{"compound": "V5Co2", "space_group": "I4/mmm", "method": "ML-r²SCAN", "mass density [g/cm3]": 7.1}